# Values estimated by a neural network for possibly hypothetical materials (not simulated directly)

cubic Sr$_{15}$Fe$_{2}$Ag$_{15}$Mo$_{3}$(100) surface [Im$\bar{3}$m, No. 229] by ML-r²SCAN → workfunction 2.8 eV
tetragonal LaAl$_{12}$Ga$_{6}$Cu$_{8}$ [I4/mmm, No. 139] by ML-r²SCAN → Drude plasma energy ħΩ_p 4.5 eV
tetragonal TaVCr$_{4}$(110) surface [I4/m, No. 87] by ML-r²SCAN → surface formation energy 2.9 J m-2
tetragonal ThNi$_{6}$Sr [P4/mmm, No. 123] by ML-r²SCAN → shear modulus μ 45 GPa
triclinic C$_{12}$H$_{16}$Cl$_{2}$N$_{2}$Si [P$\bar{1}$, No. 2] by ML-HSE06 → predicted bandgap energy 3.9 eV
BiMgInS4 [Imma] by ML-r²SCAN → hole effective mass 0.7 mₑ
(SiO$_{2}$)$_{0.56}$(CaO)$_{0.28}$(TeO$_{2}$)$_{0.16}$ glass by ML-r²SCAN (remark: a learned potential made the glass) → dielectric constant κ (static) 8
(Ta$_{2}$O$_{5}$)$_{0.333}$(ZrO$_{2}$)$_{0.4}$(BaO)$_{0.2}$(GeO$_{2}$)$_{0.067}$ glass by ML-r2SCAN+rVV10 (remark: a learned potential made the glass) → material density 6.6 g/cm^3